Within ML-r2SCAN+rVV10, CaBeSe2 (I-42d) (at 300 K) is found to have a κL (isotopically pure) of 2.32 W/mK. Ca2Zn2O2SeS (P3m1) (at 300 K) was studied in ML-r2SCAN, where its κL (isotopically pure) equals 5.7 W/mK.